| compound | symmetry | system | method | remark | result |
|---|---|---|---|---|---|
| BaY5Mg4 | P4/mmm | - | ML-r²SCAN | - | formation energy per atom 0.0 eV per atom |
| LaAu2 | I4/mmm | (110) surface | ML-r²SCAN | - | electron work function 3.2 eV |
| NbNi$_3$/4H-SiC(0001) interface | - | - | ML-r²SCAN | - | interfacial energy per unit area (γ$_{int}$) 1.5 J m-2 |
| SmAgSi | Cm | - | ML-r²SCAN | - | Drude plasma frequency 1.7 eV |
| amorphous Ti$_{0.59}$Ge$_{0.14}$As$_{0.23}$Sb$_{0.04}$ | - | - | ML-r²SCAN+rVV10 | a learned potential made the glass | volumetric mass density 5.4 g/cm3 |
| NdBTe$_2$ | P2$_1$/c | - | ML-HSE | 4f levels left out | predicted energy gap 0.9 eV |
| Sr$_4$As$_2$O(001) [I4/mmm] covered by LiZn(100) [Fd$\bar{3}$m], lattice match 2 | - | - | ML-r²SCAN+rVV10 with HSE06 band edges | this method failed a lab check | E$_c$ − E$_F$ at the interface 0.3 eV |
| amorphous Si$_{0.47}$Al$_{0.28}$P$_{0.25}$O$_{1.985}$ | - | - | ML-r²SCAN+rVV10 | a learned potential made the glass | volumetric mass density 2.4 g/cm3 |
| amorphous Al43Pb31W26 oxide | - | - | ML-r²SCAN+rVV10 | a learned potential made the glass | ΔE$_{form}$ -2.5 eV per atom |
| LiBrO$_3$ | P2$_1$ | - | ML-r²SCAN+rVV10 | - | formation energy per atom -0.7 eV per atom |
| SrTe(100) [Fm$\bar{3}$m] covered by TiN(100) [Fm$\bar{3}$m] | - | - | ML-r²SCAN+rVV10 with HSE06 band edges | this method failed a lab check | E$_c$ − E$_F$ at the interface 0.4 eV |
| Cs$_2$P$_3$(001) [Fmmm] covered by Os(10$\bar{1}$0) [P6$_3$/mmc] | - | - | ML-r²SCAN+rVV10 with HSE06 band edges | this method failed a lab check | E$_c$ − E$_F$ at the interface 1.3 eV |
| Ba$_3$Mo$_2$WO$_9$ | P6$_3$mc | - | ML-r²SCAN | - | modulus of rigidity (G) 71 GPa |
| FeGe/3C-SiC(100) interface | - | - | ML-r²SCAN with HSE06 band edges | this method failed a lab check | E$_c$ − E$_F$ at the interface 0.4 eV |
| monolayer SnSe2 on Al(100) | - | - | ML-r²SCAN+rVV10 with HSE06 band edges | this method failed a lab check | E$_c$ − E$_F$ at the interface 0.3 eV |
| Ti$_4$Os$_5$Si | P4/mmm | - | ML-GGA-PBEsol | - | predicted energy gap 0.0 eV |
| junction between Al$_{0.5}$Ga$_{0.5}$As$_{0.75}$Sb$_{0.25}$ and AlAs$_{0.3125}$P$_{0.1875}$Sb$_{0.5}$, (001) orientation, at the in-plane lattice constant of In$_{0.5625}$Al$_{0.0625}$Ga$_{0.375}$As | - | - | ML-HSE06 + spin-orbit coupling | this method failed a lab check | band offset VBM(Al$_{0.5}$Ga$_{0.5}$As$_{0.75}$Sb$_{0.25}$) − VBM(AlAs$_{0.3125}$P$_{0.1875}$Sb$_{0.5}$) 0.2 eV |
| Mo$_2$InS$_2$ | P2$_1$/m | neutral vacant S site (Va$_{S}$), sulfur chemical potential at its upper limit | ML-r²SCAN | - | ΔE$_f$ 3.0 eV |
| LaSeBr | R$\bar{3}$m | (0001) surface plane | ML-r²SCAN | - | E$_{vac}$ − E$_{VBM}$ 6.9 eV |
| Y$_3$Ni$_2$PtSn$_3$ | P$\bar{6}$2m | - | ML-r²SCAN | - | bulk modulus B$_0$ 107 GPa |
| YCoPt$_5$Sn | P4/mmm | (101) surface plane | ML-r²SCAN | - | surface formation energy 1.6 J m-2 |
| Ag$_2$MgGeS$_4$ | Pmn2$_1$ | neutral vacant S site (Va$_{S}$), sulfur chemical potential at its upper limit | ML-r²SCAN | - | ΔE$_f$ 2.1 eV |
| amorphous Mo66Hf34 oxide | - | - | ML-r²SCAN+rVV10 | a learned potential made the glass | ΔE$_{form}$ -2.7 eV per atom |
| GaN/Mg0.375Cd0.1875Zn0.4375O on Mg0.1875Zn0.8125O(0001) | - | - | ML-HSE06 + spin-orbit coupling | this method failed a lab check | band offset CBM(Mg$_{0.375}$Cd$_{0.1875}$Zn$_{0.4375}$O) − CBM(GaN) -0.3 eV |
| TiTe$_2$/ML MoSe$_2$ | - | - | ML-r²SCAN+rVV10 | - | rigid work of separation 0.3 J m-2 |
| FePSe$_4$ | Cmcm | (111) surface plane, from the bulk band edges | ML-r²SCAN+U | - | E$_{vac}$ − E$_{VBM}$ 5.7 eV |
| PdTe$_2$/ML α-In$_2$Se$_3$ (octahedral In down) | - | - | ML-r²SCAN+rVV10 with HSE06 band edges | this method failed a lab check | E$_c$ − E$_F$ at the interface -0.3 eV |
| Y$_2$Si$_2$Se$_7$ | P2$_1$/c | Ca replacing Y (Ca$_{Y}$), in the growth environment that most promotes this defect | ML-r²SCAN with HSE06 band edges | further charges may be stable | formation energy ΔE$_f$ with the Fermi level at the center of the bandgap 0.1 eV |
| amorphous AlLaSiO$_x$N$_y$ (Al:La:Si = 48:44:8, O:N = 46:54) | - | - | ML-r²SCAN | a learned potential made the glass | ε$_s$ 19 |
| Mg$_2$Mn$_3$O$_8$ | Fm$\bar{3}$m | - | ML-r²SCAN+U and HSE06 | - | static relative permittivity 12 |
| amorphous Hf91Al9 oxynitride with 27% N | - | - | ML-r²SCAN | a learned potential made the glass | ε$_s$ 22 |
| Sc$_2$PoS$_2$ | Immm | - | ML-HSE | - | predicted energy gap 1.3 eV |